Predictions of a model fitted to DFT for known or invented materials.

When the OsBe5(100) surface (#216) is calculated with ML-DFT (r2SCAN), the surface energy γ is 2.4 J/m2.
When the MgVRu2N4(304) surface (#51) is calculated with ML-DFT (r2SCAN), the surface energy γ is 1.8 J/m2.
We ran ML-r²SCAN+rVV10 on the (100) surface of SrCaZnAs2 (Cmc21) and found that its surface energy γ is 1.1 J/m2.
When the Sc3Cu3HfSi2(11-21) surface (#189) is calculated with ML-DFT (r2SCAN), the surface energy γ is 1.7 J/m2.
When the Ta2WSi2N6(021) surface (#63) is calculated with ML-r²SCAN+rVV10, the surface energy γ is 2.6 J/m2.
We ran ML-DFT (r2SCAN) on the (112) surface of TbRhIn5 (P4/mmm) and found that its surface energy γ is 0.9 J/m2.
We ran ML-DFT (r2SCAN) on the Mg2Al2O5(110) surface (#46) and found that its surface energy γ is 1.6 J/m2.
We ran ML-r²SCAN+U on the Sr4Mg24Mn3ZnO32(100) surface (#123) and found that its surface energy γ is 0.9 J/m2.
We ran ML-DFT (r2SCAN) on the NaCaGa4P4(10-10) surface (#164) and found that its surface energy γ is 0.8 J/m2.
When the CaYAu2Ga4(120) surface (#38) is calculated with ML-DFT (r2SCAN), the surface energy γ is 1.1 J/m2.
When the Ba2Pm3Be2TeSe4(11-20) surface (#160) is calculated with ML-DFT (r2SCAN), the surface energy γ is 0.6 J/m2.
We ran ML-DFT (r2SCAN) on the (11-20) surface of Zr4Al2CN (P-3m1) and found that its surface energy γ is 1.9 J/m2.
When the (01-12) surface of Li3In3Sn2 (R3m) is calculated with ML-DFT (r2SCAN), the surface energy γ is 0.5 J/m2.
When the Sc2Ti3Al3(10-11) surface (#193) is calculated with ML-DFT (r2SCAN), the surface energy γ is 1.7 J/m2.
We ran ML-DFT (r2SCAN) on the (211) surface of W2InRu (Fm-3m) and found that its surface energy γ is 1.6 J/m2.
We ran ML-r²SCAN+rVV10 on the LuNi2Ge2(112) surface (#139) and found that its surface energy γ is 1.6 J/m2.